Machine-learning estimates, not calculations

Within estimated r2SCAN+rVV10, tantalum oxynitride (100) grown on CsCuO(100) is found to have an ideal work of separation (W_sep) of 0.75 J m-2. Within estimated r2SCAN+rVV10, tantalum carbide (100) grown on LuPd(100) is found to have an ideal work of separation (W_sep) of 2.78 J m-2. Within estimated r2SCAN+rVV10, cubic lanthanum(111) grown on lead selenide (100) (remark: this method failed a lab check: work of separation) is found to have an ideal work of separation (W_sep) of 1.74 J m-2. niobium phosphide (001) grown on barium disilicate (100) was studied in estimated r2SCAN+rVV10 (remark: this method failed a lab check: work of separation), where its ideal work of separation (W_sep) equals 0.67 J m-2. niobium(110) grown on ZrRh3(100) was studied in estimated r2SCAN+rVV10, where its ideal work of separation (W_sep) equals 5.73 J m-2. Pm-3n Mo3Ge(100) on Cmcm TaB(010) was studied in estimated r2SCAN+rVV10, where its ideal work of separation (W_sep) equals 5.19 J m-2. Within estimated r2SCAN+rVV10, NbIr(101) grown on gallium(111) is found to have an ideal work of separation (W_sep) of 3.11 J m-2. Within estimated r2SCAN+rVV10, titanium(10-11) grown on MgPd(111) is found to have an ideal work of separation (W_sep) of 3.58 J m-2. Pnma ZrPtGe(001) on Fd-3m TiW(111) [bcc (111)] was studied in estimated r2SCAN+rVV10, where its ideal work of separation (W_sep) equals 4.66 J m-2. TcP3(100) grown on calcium tungstate (001) was studied in estimated r2SCAN+rVV10, where its ideal work of separation (W_sep) equals 0.36 J m-2. Within estimated r2SCAN+rVV10, zirconium(10-10) grown on lead(II) oxide (100) (remark: this method failed a lab check: work of separation) is found to have an ideal work of separation (W_sep) of 1.53 J m-2. C2/m NbSb2(10-1) on Fd-3m LuIr2(111) was studied in estimated r2SCAN+rVV10, where its ideal work of separation (W_sep) equals 2.38 J m-2. R-3m Sb2Te3(0001) on R-3m Ba3V2O8(0001) was studied in estimated r2SCAN+rVV10, where its ideal work of separation (W_sep) equals 0.26 J m-2. the O-terminated PdCoO2(0001)–aluminum(111) interface was studied in estimated r2SCAN+rVV10 (remark: this method has passed no lab check, and failed one on pairs that react), where its separation work equals 4.59 J m-2. chromium dioxide (110) grown on titanium trisulfide (001) was studied in estimated r2SCAN+rVV10 (remark: this method failed a lab check: work of separation), where its ideal work of separation (W_sep) equals 0.46 J m-2. Pm-3m TiRu(110) on P-3m1 CaZn2As2(10-11) was studied in estimated r2SCAN+rVV10 (remark: this method failed a lab check: work of separation), where its ideal work of separation (W_sep) equals 1.89 J m-2. Within estimated r2SCAN+rVV10, Fd-3m PrPt2(100) on I4/mmm NbGa3(101) is found to have an ideal work of separation (W_sep) of 3.11 J m-2. Within estimated r2SCAN+rVV10, sodium phosphide (0001) grown on indium fluoride (0001) is found to have an ideal work of separation (W_sep) of 2 J m-2. Fm-3m Pd(100) on P63/mmc Re(10-10) was studied in estimated r2SCAN+rVV10, where its ideal work of separation (W_sep) equals 5.11 J m-2. tetragonal molybdenum dioxide (100) grown on Nb2B3(010) was studied in estimated r2SCAN+rVV10, where its ideal work of separation (W_sep) equals 3.01 J m-2. Within estimated r2SCAN+rVV10, thorium mononitride (100) grown on HoRh(100) is found to have an ideal work of separation (W_sep) of 3.11 J m-2. Within estimated r2SCAN+rVV10, iridium oxide (100) grown on holmium nitride (100) (remark: this method failed a lab check: work of separation) is found to have an ideal work of separation (W_sep) of 2.37 J m-2. Within estimated r2SCAN+rVV10, ZrRh3(110) grown on vanadium nitride (100) is found to have an ideal work of separation (W_sep) of 3.13 J m-2. the zinc blende-type boron nitride (110)–AgMg(110) interface was studied in estimated r2SCAN+rVV10 (remark: this method failed its lab check), where its separation work equals 0.99 J m-2. Within estimated r2SCAN+rVV10, SrTl(110) grown on CuAu(110) is found to have an ideal work of separation (W_sep) of 2.11 J m-2. Within estimated r2SCAN+rVV10, vanadium nitride (100) grown on CdZnTe2(100) [zincblende (110)] (remark: this method failed a lab check: work of separation) is found to have an ideal work of separation (W_sep) of 0.47 J m-2. Within estimated r2SCAN+rVV10, the TiAl-terminated Ti3AlN(111)–gold(001) interface (remark: this method has passed no lab check, and failed one on pairs that react) is found to have a separation work of 3.83 J m-2. Within estimated r2SCAN+rVV10, rhodium silicide (100) grown on cobalt disilicide (111) is found to have an ideal work of separation (W_sep) of 2.64 J m-2. LaRh(010) grown on titanium(10-10) was studied in estimated r2SCAN+rVV10, where its ideal work of separation (W_sep) equals 2.69 J m-2. Within estimated r2SCAN+rVV10, the tungsten trioxide (−101)–CuZn(110) interface (remark: this method failed a lab check: a work of adhesion's change between two substrates) is found to have a separation work of 0.83 J m-2. P6/mmm ZrB2(0001) on P-3m1 CaCd2Sb2(0001) was studied in estimated r2SCAN+rVV10 (remark: this method failed a lab check: work of separation), where its ideal work of separation (W_sep) equals 2.32 J m-2. titanium monoboride (001) grown on hafnium triselenide (10-1) was studied in estimated r2SCAN+rVV10 (remark: this method failed a lab check: work of separation), where its ideal work of separation (W_sep) equals 2.8 J m-2.